ML estimates for real and hypothetical materials

## a-Ge₀.₁₄Te₀.₇₂Se₀.₁₄
ML-r2SCAN+rVV10 results
remark: a learned potential made the glass
density ρ: 5.34 g/cm3

## Al₁₁LiNa₁₀O₂₂ (Cm), at a temperature of 300 K
ML-r²SCAN results
lattice thermal conductivity κ_pure of isotopically pure material: 4.0 W m⁻¹ K⁻¹

## P6422 TaSi2(10-10) on C2/c YNbO4(010)
ML-r2SCAN+rVV10 with HSE06 band edges results
remark: this method failed a lab check
n-type barrier height: 0.56 eV

## Cu₂Ge₂Tm (Pmma), (001) slab
ML-r²SCAN results
work function Φ: 4.17 eV

## O₄TiZn₂ (Imma), titanium–zinc anti-site defect pair, charge: 0
ML-r²SCAN results
defect formation energy E_form of a closely spaced antisite pair: 0.20 eV

## delafossite PtCoO₂(0001)/monoclinic NdS₂(100)
ML-r2SCAN+rVV10 with HSE06 band edges results
remark: this method failed a lab check; 4f levels left out
n-type barrier height: -0.13 eV

## AsBrF₃Fr (C2/m)
ML-r²SCAN results
hole effective mass mh*: 4.1 m0

## trigonal GaAsO₄(0001) on top of hexagonal CuScO₂(101̄0)
ML-r2SCAN+rVV10 with HSE06 band edges results
barrier height for holes going from GaAsO₄ to CuScO₂: -3.14 eV

## Hg₃Pd₂Rh₂Ti₁₇ (I4/mcm), (112) slab
ML-r²SCAN results
E_surf: 1.96 J/m2

## amorphous N85H15 at 3.036 g/cm³
ML-r2SCAN+rVV10 results
remark: a learned potential made the glass
Young's modulus of elasticity: 424 GPa

## CdCu₂S₄Si (C2)
ML-r2SCAN+rVV10 results
electron effective mass: 0.240 m0

## AgO₃Ta (R3̄c), Y_Ag
ML-HSE results
remark: further charges may be stable
(+1/0) level relative to the valence band maximum: 3.46 eV

## KNaY2F8 (Pmmm)
ML-r2SCAN and HSE06 results
static dielectric constant κ: 7.8

## a-HfO₂ with a largely disordered Al₃Ir overlayer, interfacial oxygen 7 nm⁻²
ML-r²SCAN results
remark: a learned potential made the glass
unrelaxed work of adhesion: 3.44 J/m2

## AlAs0.875P0.125/Zn0.6875Mg0.3125Se on GaAs(001)
ML-HSE06+SOC results
remark: this method failed a lab check
barrier height for electrons going from AlAs₀.₈₇₅P₀.₁₂₅ to Zn₀.₆₈₇₅Mg₀.₃₁₂₅Se: -0.06 eV

## ordered SrSn₂B₂Te₄.₅Se₃.₅ (P2₁)
ML-r²SCAN results
bulk modulus K: 21.1 GPa

## InP/In₀.₃₁₂₅Al₀.₆₈₇₅As₀.₁₈₇₅Sb₀.₈₁₂₅ heterostructure, (001) orientation, at the in-plane lattice constant of InP
ML-HSE06+SOC results
remark: this method failed a lab check
barrier height for holes going from InP to In₀.₃₁₂₅Al₀.₆₈₇₅As₀.₁₈₇₅Sb₀.₈₁₂₅: -1.00 eV

## AsRh₂Y (Cm), (111̄) slab
ML-RPBE results
S adsorption energy (RPBE): -2.07 eV

## amorphous germanium-silicon-arsenic-tellurium (6 at.% Ge, 25 at.% Si, 58 at.% As and 11 at.% Te)
ML-r2SCAN+D3 results
remark: a learned potential made the glass
ΔEf: -0.02 eV atom⁻¹

## CoRhAs6 (C2/m)
ML-r²SCAN results
ωp: 0.56 eV

## BiPdTi₂ (P3̄m1)
ML-r2SCAN+rVV10 results
bulk modulus K: 70 GPa

## a-ZrO₂ with a crystalline Ta₃NbC₄ overlayer
ML-r²SCAN results
remark: a learned potential made the glass
unrelaxed work of adhesion: 2.01 J/m2

## CdTe (F4̄3m), In_Cd
ML-HSE results
remark: further charges may be stable
(+1/0) level relative to the valence band maximum: 1.57 eV

## amorphous Fe₀.₈₄Nb₀.₀₅B₀.₁₁ alloy
ML-r²SCAN results
remark: a learned potential made the glass
energy of formation: 0.09 eV atom⁻¹

## Sm5Ga3 (P4/ncc), Ga and Sm on each other's sites, charge: 0
ML-r²SCAN results
defect formation energy E_form of a closely spaced antisite pair: 2.29 eV

## fcc Cu, barium dissolved at low concentration
ML-r²SCAN results
E_sol relative to the pure solute element: 4.31 eV

## La4Sn5SbAs9 (P21/m)
ML-r2SCAN+rVV10 results
G-modulus: 37.7 GPa

## SrInAsI2 (Fddd)
ML-r²SCAN results
bulk modulus K: 19.1 GPa

## Cu₂Mo₃Se₄ (P1̄), (001) slab
ML-r2SCAN+rVV10 results
work function Φ: 5.15 eV

## Ba₂Ge₅Ti₄ (Fmmm)
ML-r²SCAN results
ωp: 1.85 eV

## SrYMgTaO6 (P-1), at 300 K
ML-r²SCAN results
lattice thermal conductivity κ_pure of isotopically pure material: 3.5 W m⁻¹ K⁻¹

## F-43m InSb(110) on I-42d CuAlS2(110)
ML-r2SCAN+rVV10 with HSE06 band edges results
barrier height for holes going from InSb to CuAlS₂: 1.15 eV